Surrogate-model predictions

crystal & symmetry & case & functional & migration barrier [eV] \\
\hline
Si & - & interstitial Cr (Cr_i) diffusion, q=+2 & ML-predicted HSE06 hybrid DFT & 0.86 \\
4H-SiC & P63mc & interstitial As (As_i) diffusion, q=+1 & estimated r2SCAN meta-GGA & 2.42 \\
rutile SnO2 & P42/mnm & interstitial Sb (Sb_i) diffusion, q=+1 & ML-predicted r2SCAN meta-GGA & 0.84 \\
polar orthorhombic HfO2 & Pca21 & interstitial Pd (Pd_i) diffusion, q=0 & estimated r2SCAN meta-GGA & 1.12 \\
monoclinic ZrO2 & P21/c & interstitial Sn (Sn_i) diffusion, q=+2 & ML-estimated HSE06 hybrid DFT & 2.42 \\
Y3Al5O12 & Ia-3d & Se migration by the interstitial mechanism, garnet, charge 0 & surrogate r2SCAN meta-GGA & 0.8 \\
cuprite Cu2O & Pn-3m & interstitial Ti (Ti_i) diffusion, q=+4 & ML-predicted r2SCAN meta-GGA & 1.05 \\